Surrogate-model predictions

estimated r2SCAN+rVV10 gives the β′-TaRu(101)/bcc W(110) interface a W_sep of 6.17 J m-2.

estimated r2SCAN+rVV10 gives R-3m PdCoO2(0001) on Fd-3m ZrW2(100) a W_sep of 5.63 J m-2.

estimated r2SCAN+rVV10 predicts that the rhombohedral As(0001)/cubic ScAs(100) interface has a W_sep of 0.55 J m-2.

estimated r2SCAN+rVV10 predicts that the bcc Mo(100)/AlB2-type ThNi2(10-11) interface has a W_sep of 3.67 J m-2.

estimated r2SCAN+rVV10 predicts that P-4m2 Si3Ge(110) [diamond structure (100)] on I-42d CuBSe2(101) has a W_sep of 1.56 J m-2.

estimated r2SCAN+rVV10 predicts that Pnma TiSi(210) on I41md TaAs(001) has a W_sep of 4.08 J m-2.

estimated r2SCAN+rVV10 gives the cubic ScPt(110)/bcc Ta(110) interface a W_sep of 3.98 J m-2.

estimated r2SCAN+rVV10 gives P6/mmm TaB2(0001) on Fm-3m K2S(111) (remark: this method failed a lab check: work of separation) a W_sep of 0.54 J m-2.

estimated r2SCAN+rVV10 predicts that rhenium trioxide-structured ReO3(110) with a Ti(0001) overlayer (remark: this method has passed no lab check, and failed one on pairs that react) has a W_sep of 5.16 J m-2.

estimated r2SCAN+rVV10 gives the bcc K(100)/orthorhombic Sr2In2O5(100) interface (remark: this method failed a lab check: work of separation) a W_sep of 2.12 J m-2.

estimated r2SCAN+rVV10 gives the cubic TiW(100) [bcc (100)]/hexagonal Zn(0001) interface a W_sep of 3 J m-2.

estimated r2SCAN+rVV10 gives the tetragonal VNi3(001)/trigonal CaMg2N2(10-11) interface (remark: this method failed a lab check: work of separation) a W_sep of 2.1 J m-2.